Estimates, from a fitted model

For each compound: ML-estimated C33 [GPa]; ML-estimated heat of formation [eV/atom]; ML-estimated modulus of compression [GPa]
CaV2Cu2O8: 160 -2.1 72
V3In2Bi5O18: 133 -1.8 75
Rb3N: 20.9 0.08 10.1
CuBrF: 27.3 -1.1 22.7
B3Mo5: 486 -0.39 305
TlInMo3S8: 90 -0.78 50
Zn0.92Ca0.08F2: 153 -2.8 95
trigonal Mg0.99Mn0.01O2H2 (P-3m1, no. 164): 48.9 -1.9 41.0
rhombohedral Tl3PS3 (R3m, no. 160): 35.5 -0.39 21.2
Pb0.5C0.5O2: 96 -1.1 58
Mn0.98Mg0.01Ca0.01C0.9Si0.1O3: 138 -1.9 113
SCrN2: 214 -0.26 83
BaNi2O2Si: 137 -1.8 88
CaMgSi5O12: 253 -3.2 137
Nb6GeO17: 295 -2.7 162
Ru0.1Zr0.9: 146 -0.17 96
hexagonal Sc0.95Cr0.05B1.97 (P6/mmm, no. 191): 346 -1.0 195
LiNiCl3: 45.3 -1.4 25.5
tetragonal BaAlF (P4/nmm, no. 129): 63 -2.2 42.9